Estimates for ideal, clean interfaces

Calculations on the monoclinic CuAl(11-2)/hexagonal Nb3Se4(10-10) interface with ML-estimated r2SCAN+rVV10 yield a W_sep of 1.7 J m⁻². Calculations on Pm-3m TiRu(111) on P63/mmc Tm(10-10) with ML-estimated r2SCAN+rVV10 yield a W_sep of 4 J m⁻². With ML-estimated r2SCAN+rVV10, we obtain for the cubic RbH(100)/tetragonal Pb2ZrTiO6(110) [perovskite (100)] interface a W_sep of 1.7 J m⁻². With ML-estimated r2SCAN+rVV10, we obtain for the cubic AlP(110)/rhombohedral SmSI(0001) interface a W_sep of 0.2 J m⁻².